Machine-learning estimates, not calculations

Calculations on Ni(100) [Fm-3m] on Sb2Se3(100) [Pnma] with ML-estimated r²SCAN+rVV10 (remark: this method failed a lab check: work of separation) yield a work of interfacial separation of 2.47 J/m².
With ML-estimated r²SCAN+rVV10, we obtain for BaSrTi2O6(110) [I4mm] [perovskite (100)] on BN(100) [F-43m] a work of interfacial separation of 3 J/m².
With ML-estimated r²SCAN+rVV10, we obtain for R-3m SrSn2As2(0001) on C2/c YNbO4(010) (remark: this method failed a lab check: work of separation) a work of interfacial separation of 0.34 J/m².
Calculations on Ir(110) [Fm-3m] on Sr3V2O8(01-12) [R-3m] with ML-estimated r²SCAN+rVV10 (remark: this method failed a lab check: work of separation) yield a work of interfacial separation of 1.3 J/m².
With ML-estimated r²SCAN+rVV10, we obtain for Pnma PtSi(100) on C2 Ni5Ge3(100) a work of interfacial separation of 3.69 J/m².
With ML-estimated r²SCAN+rVV10, we obtain for NiSb(10-11) [P63/mmc] on ZrGe2(021) [Cmcm] a work of interfacial separation of 2.13 J/m².
Calculations on Na(100) [Im-3m] on GaO2H(100) [Pnma] with ML-estimated r²SCAN+rVV10 (remark: this method failed a lab check: work of separation) yield a work of interfacial separation of 0.63 J/m².
With ML-estimated r²SCAN+rVV10, we obtain for Fm-3m PbS(100) on Pbca PdSe2(001) a work of interfacial separation of 0.46 J/m².
With ML-estimated r²SCAN+rVV10, we obtain for MgB2(0001) [P6/mmm] on TaSb2(001) [C2/m] a work of interfacial separation of 4.41 J/m².
Calculations on Pb(111) on TaN-ended TaN(0001) (ε-TaN structure) with ML-estimated r²SCAN+rVV10 (remark: this method has passed no lab check, and failed one on pairs that react) yield a work of separation (WoS) of 1.08 J/m².
Calculations on Ta(110) [Im-3m] on Sr2SnS4(010) [Ama2] with ML-estimated r²SCAN+rVV10 (remark: this method failed a lab check: work of separation) yield a work of interfacial separation of 1.94 J/m².
Calculations on HoHg(110) [Pm-3m] on Y3TaO7(100) [C2221] with ML-estimated r²SCAN+rVV10 (remark: this method failed a lab check: work of separation) yield a work of interfacial separation of 1.92 J/m².
With ML-estimated r²SCAN+rVV10, we obtain for Pb(110) [Fm-3m] on Cu2CdSiTe4(110) [I-42m] (remark: this method failed a lab check: work of separation) a work of interfacial separation of 0.7 J/m².
With ML-estimated r²SCAN+rVV10, we obtain for Pd2Ge(10-10) [P-62m] on V2AlC(0001) [P63/mmc] a work of interfacial separation of 4.22 J/m².
Calculations on IrO2(100) [P42/mnm] on ScPtSb(110) [F-43m] with ML-estimated r²SCAN+rVV10 (remark: this method failed a lab check: work of separation) yield a work of interfacial separation of 3.22 J/m².
Calculations on Zr2Se(010) [Pnnm] on NbC(100) [Fm-3m] with ML-estimated r²SCAN+rVV10 yield a work of interfacial separation of 2.46 J/m².
Calculations on FeAl3Si2(100) [Pbcn] on Ba2BiSbO6(01-12) [R-3] with ML-estimated r²SCAN+rVV10 (remark: this method failed a lab check: work of separation) yield a work of interfacial separation of 1.15 J/m².
With ML-estimated r²SCAN+rVV10, we obtain for SnF3(100) [Fm-3m] on RuAs2(101) [Pnnm] a work of interfacial separation of 0.65 J/m².
With ML-estimated r²SCAN+rVV10, we obtain for PdS2(001) [Pbca] on GaAs(110) [F-43m] a work of interfacial separation of 0.28 J/m².
Calculations on YMg(100) [Pm-3m] on BaWO4(112) [I41/a] with ML-estimated r²SCAN+rVV10 (remark: this method failed a lab check: work of separation) yield a work of interfacial separation of 1.68 J/m².
With ML-estimated r²SCAN+rVV10, we obtain for Pt2Si(100) [I4/mmm] on Hf(10-11) [P63/mmc] a work of interfacial separation of 4.59 J/m².
With ML-estimated r²SCAN+rVV10, we obtain for LaCu2(10-10) [P6/mmm] on RbSmO2(0001) [R-3m] (remark: this method failed a lab check: work of separation) a work of interfacial separation of 0.45 J/m².
Calculations on Re(0001) bonded to α-silicon nitride-structured Si3N4(10−10) with ML-estimated r²SCAN+rVV10 (remark: this method failed its lab check) yield a work of separation (WoS) of 2.72 J/m².
Calculations on Ru(0001) bonded to VSi-terminated V3Si(001) with ML-estimated r²SCAN+rVV10 (remark: this method has passed no lab check, and failed one on pairs that react) yield a work of separation (WoS) of 5.77 J/m².
With ML-estimated r²SCAN+rVV10, we obtain for LaMg2(111) [Fd-3m] on YSi2(10-11) [P6/mmm] a work of interfacial separation of 1.96 J/m².
Calculations on V(100) [Im-3m] on Ir(110) [Fm-3m] with ML-estimated r²SCAN+rVV10 yield a work of interfacial separation of 6.12 J/m².
With ML-estimated r²SCAN+rVV10, we obtain for Ni3Se2(01-12) [R32] on Ga7Te10(01-12) [R32] (remark: this method failed a lab check: work of separation) a work of interfacial separation of 0.57 J/m².
With ML-estimated r²SCAN+rVV10, we obtain for CaS(100) [Fm-3m] on SnSe2(0001) [P-3m1] a work of interfacial separation of 0.34 J/m².
Calculations on Pm-3m ScPt3(111) on R-3m Ba3V2O8(0001) with ML-estimated r²SCAN+rVV10 (remark: this method failed a lab check: work of separation) yield a work of interfacial separation of 1.07 J/m².
With ML-estimated r²SCAN+rVV10, we obtain for TiW(110) [Fd-3m] [bcc (110)] on ScGe(111) [Cmcm] a work of interfacial separation of 3.74 J/m².
Calculations on Pm-3m VRh3(100) on Fd-3m ZrMo2(100) with ML-estimated r²SCAN+rVV10 yield a work of interfacial separation of 5.25 J/m².
Calculations on P63/mmc Ti2AlC(0001) on R-3m NaTmS2(0001) with ML-estimated r²SCAN+rVV10 (remark: this method failed a lab check: work of separation) yield a work of interfacial separation of 1.45 J/m².